Q: What does ML-r²SCAN shifted to the HSE06 gap give for MgTiGeO5 [P1]?
A: The refractive index at a wavelength of 589 nm is 2.02.

Task: estimate the ML-r²SCAN shifted to the HSE06 gap result for rhombohedral UAg8Te6 [R-3, #148].
Answer: refractive index at a wavelength of 589 nm 3.79